Machine-learning estimates, not calculations

1. β-Co(111) on top of AlInN2(110) [wurtzite (10-10)]: surrogate r2SCAN+rVV10 (remark: this method failed a lab check: work of separation) work of separation 2.1 J/m^2
2. Co2AlSi2(01-11) on top of ScF3(110): surrogate r2SCAN+rVV10 (remark: this method failed a lab check: work of separation) work of separation 0.8 J/m^2
3. MnSb(10-10) on top of Ta2B(001): surrogate r2SCAN+rVV10 work of separation 3.1 J/m^2
4. YbIn(111) on top of TiW(111) [bcc (111)]: surrogate r2SCAN+rVV10 work of separation 2.8 J/m^2
5. ThSe(100) on top of TiIr3(100): surrogate r2SCAN+rVV10 work of separation 3.4 J/m^2
6. Au(100) on top of Cs(100): surrogate r2SCAN+rVV10 work of separation 1.3 J/m^2
7. MoP(0001) on top of Ta2O5(100): surrogate r2SCAN+rVV10 (remark: this method failed a lab check: work of separation) work of separation 2.3 J/m^2
8. In(110) on top of BaSnO3(110): surrogate r2SCAN+rVV10 (remark: this method failed a lab check: work of separation) work of separation 1.1 J/m^2
9. I4/mmm MoSi2(110) on P63mc BeO(10-10): surrogate r2SCAN+rVV10 (remark: this method failed a lab check: work of separation) work of separation 1.3 J/m^2
10. P63/mmc PdTe(0001) on P-6m2 NbN(10-11): surrogate r2SCAN+rVV10 work of separation 2.9 J/m^2
11. V(110) in contact with TaB(111) (CrB structure): surrogate r2SCAN+rVV10 (remark: this method has passed no lab check, and failed one on pairs that react) work of separation 5.2 J/m^2
12. VP(10-10) on top of cubic CuI(100): surrogate r2SCAN+rVV10 (remark: this method failed a lab check: work of separation) work of separation 1 J/m^2
13. BeS(110) on top of PbSe(110): surrogate r2SCAN+rVV10 work of separation 0.3 J/m^2
14. Bi(0001) in contact with TaC(110) (rock salt structure): surrogate r2SCAN+rVV10 (remark: this method has passed no lab check, and failed one on pairs that react) work of separation 1.5 J/m^2
15. Rh(001) on C(001) (diamond structure): surrogate r2SCAN+rVV10 (remark: this method failed its lab check) work of separation 4 J/m^2
16. TmAu(110) on top of Nb3B4(101): surrogate r2SCAN+rVV10 work of separation 3.2 J/m^2
17. Cu(100) on top of CaTi2O4(021): surrogate r2SCAN+rVV10 work of separation 2.6 J/m^2
18. HoHg(100) on top of Pt(100): surrogate r2SCAN+rVV10 work of separation 5.2 J/m^2
19. Fm-3m Pd(100) on F-43m NbRuSb(100): surrogate r2SCAN+rVV10 (remark: this method failed a lab check: work of separation) work of separation 3.6 J/m^2
20. TaNi3(001) on top of hexagonal CdS(10-10): surrogate r2SCAN+rVV10 (remark: this method failed a lab check: work of separation) work of separation 1.8 J/m^2
21. Cmcm TiSi2(001) on P2/c MgWO4(010): surrogate r2SCAN+rVV10 (remark: this method failed a lab check: work of separation) work of separation 0.6 J/m^2
22. WTe2(001) on top of ThNi2(0001): surrogate r2SCAN+rVV10 work of separation 1.4 J/m^2
23. Co2MnAl(100) on top of Ti3AlC(100): surrogate r2SCAN+rVV10 work of separation 5.2 J/m^2
24. Pm-3m TmTl(100) on Pm-3m YPd3(100): surrogate r2SCAN+rVV10 work of separation 3.7 J/m^2
25. LaTe(100) on top of PrOCl(001): surrogate r2SCAN+rVV10 (remark: this method failed a lab check: work of separation) work of separation 0.4 J/m^2
26. P63/mmc Co(10-10) on I4/mmm Rb2HgO2(001): surrogate r2SCAN+rVV10 (remark: this method failed a lab check: work of separation) work of separation 0.8 J/m^2
27. TiSe(10-10) on top of Nb3Au(110): surrogate r2SCAN+rVV10 work of separation 2.9 J/m^2
28. CsAu(100) on top of NiFe2O4(100) [spinel (110)]: surrogate r2SCAN+rVV10 work of separation 1.1 J/m^2
29. Ti5Si4(101) on top of Rb2PtCl6(100): surrogate r2SCAN+rVV10 (remark: this method failed a lab check: work of separation) work of separation 0.7 J/m^2
30. P21/m HfS3(001) on R-3m KLaO2(10-14): surrogate r2SCAN+rVV10 work of separation 0.5 J/m^2
31. Pnma ZrPtGe(100) on Cmcm CrB(111): surrogate r2SCAN+rVV10 work of separation 3.5 J/m^2
32. Na(110) on top of GaSb(110): surrogate r2SCAN+rVV10 (remark: this method failed a lab check: work of separation) work of separation 1 J/m^2